Q: What does ML-HSE06 + spin-orbit coupling give for the junction between InP and ZnₓMg₁₋ₓSe (x = 0.75), pseudomorphic on ZnSe(001) (remark: this method failed a lab check)?
A: The barrier height for holes going from InP to Zn₀.₇₅Mg₀.₂₅Se is 0.78 eV.

Q: What does ML-HSE06 + spin-orbit coupling give for the junction between InₓGa₁₋ₓSb (x = 0.5) and InAs, pseudomorphic on In₀.₇₅Ga₀.₂₅Sb(001) (remark: this method failed a lab check)?
A: The barrier height for holes going from In₀.₅Ga₀.₅Sb to InAs is 0.31 eV.